Machine-learning estimates, not calculations

We ran estimated HSE06 on diffusing Si interstitials carrying total charge 0 in YOF (space group R-3m) (rhombohedral) and found that its energy barrier for diffusion (excluding formation) is 1.24 eV.
We ran ML-predicted HSE06 on the Y_Ga-Ga_i pair in wurtzite GaN and found that its binding energy when E_F lies at the conduction band's bottom is 0.54 eV.
When Al replacing a C atom next to an extra, interstitial O atom in 4H-SiC is calculated with surrogate HSE06, the binding energy (positive if they attract) (between neutral defects) is 1.35 eV.
When a nearest-neighbor pair of a F atom at an interstitial site and a Co interstitial in bixbyite In2O3 is calculated with ML-predicted HSE06, the charge-conserving binding energy for Co_i(+2) + F_i(0) → Co_i–F_i(+2) is 0.95 eV.
We ran surrogate HSE06 on the Be_i-Cu_i complex in α-Al2O3 (space group R-3c) and found that its binding energy of the neutral pair is 1.16 eV.
When Ba migration by the interstitial mechanism in SiO2 (space group P3221) (α-quartz, charge +2) is calculated with estimated r2SCAN, the energy barrier for diffusion (excluding formation) is 0.46 eV.
We ran surrogate HSE06 on N on As's site next to S on As's site in zinc-blende AlAs (remark: shallow levels aren't counted) and found that its thermodynamic charge transition level (+1/-1) from the valence band is 2.02 eV.
We ran ML-predicted HSE06 on Re atom at an interstitial site in charge state 0 in bulk 2H-WS2 and found that its migration barrier is 1.36 eV.
We ran estimated HSE06 on a complex of a P atom occupying an O site and a F interstitial in cuprite Cu2O (remark: shallow levels aren't counted) and found that its thermodynamic charge transition level (0/-1) from the valence band is 1.31 eV.
We ran ML-predicted r2SCAN on La in interstitial configuration, q = +3 in rutile GeO2 and found that its migration enthalpy is 2.13 eV.
We ran ML-predicted HSE06 on the first-neighbour pair formed by the Cr interstitial and an interstitial N atom in rutile TiO2 (remark: shallow levels aren't counted) and found that its charge transition level (+3/+2) below the conduction band minimum is 1.61 eV.
When the Sn_Ga-Fe_i pair in β-Ga2O3 is calculated with ML-predicted HSE06 (remark: shallow levels aren't counted), the E(+2/+1) − E_VBM is 3.25 eV.
We ran ML-HSE06 on the nearest-neighbour pair of a single Mg atom replacing Hf and the As_O substitutional defect in ferroelectric orthorhombic HfO2 and found that its binding energy of the neutral pair is 4.08 eV.
We ran surrogate HSE06 on interstitial Cl beside a C atom occupying a Ga site in zinc-blende GaAs and found that its pair binding energy for a Fermi level at the valence band's top is 0.54 eV.
We ran ML-HSE06 on the Mg_Ga-Cl_i pair in zinc-blende GaP (remark: shallow levels aren't counted) and found that its ε(-1/-2) above the valence band maximum is 1.55 eV.
When the Fe_Al-Mg_Al complex in wurtzite AlN is calculated with ML-estimated HSE06, the neutral binding energy is 0.5 eV.
We ran ML-estimated HSE06 on the Co interstitial with the Cd_Ti substitutional defect as its nearest neighbour in tetragonal SrTiO3 (remark: shallow levels aren't counted) and found that its energy of the 0/-1 transition above the valence band top is 2.23 eV.
We ran surrogate HSE06 on an extra Cr atom between lattice sites paired with Cl at a site normally held by Si at nearest-neighbour distance in diamond cubic Si and found that its binding energy (positive if they attract) (between neutral defects) is 1.61 eV.
When a complex of a single O interstitial and Cl on the Ge sublattice at nearest-neighbour separation in germanium is calculated with ML-estimated HSE06 (remark: shallow levels aren't counted), the ε(+3/+2) above the valence band maximum is 0.06 eV.
We ran surrogate r2SCAN on migration of interstitial Re in InP (space group F-43m) (zinc-blende, charge +3) and found that its hopping barrier for long-range diffusion is 1.45 eV.
When C at a Hf site paired with Ca at a Hf site in HfZrO4 (space group Pc) (an ordered alloy) is calculated with ML-HSE06, the complex binding energy, C_Hf(0) + Ca_Hf(0) → C_Hf–Ca_Hf(0) is 1.61 eV.
When Y_Ti + V_Ti complex in TiN (rock-salt) is calculated with ML-estimated r2SCAN, the activation energy for migration is 4.02 eV.
We ran ML-predicted HSE06 on the Cl-on-N substitution as a nearest neighbour of Mg on the B sublattice in hexagonal BN and found that its binding energy (positive if they attract) (Fermi level at the valence band's top) is 1.1 eV.
We ran ML-HSE06 on In on Si's site next to interstitial Mn in beta-Si3N4 (remark: shallow levels aren't counted) and found that its ε(-1/-2) − E_V is 5.45 eV.